MnInO3 in R3m, Cl on O's site, in the growth that favours it most by ML-r2SCAN with HSE06 band edges (remark: further charges may be stable) → energy of defect formation with the Fermi level at the gap centre 1.8 eV
yttrium orthoscandate in Ibca, interstitial hydrogen by an ML model of the study of a defect (r2SCAN, against HSE06's band edges, with one trapped carrier's self-interaction removed) (remark: further charges may be stable) → defect formation energy (DFE) with E_F at the center of the band gap, under defect-favoring growth conditions 0.8 eV